Estimates for ideal, clean interfaces

- V3S(101) (I-42m)/Li2CN2(101) (I4/mmm): surrogate r2SCAN+rVV10 (remark: this method failed a lab check: work of separation) separation work 1 J/m²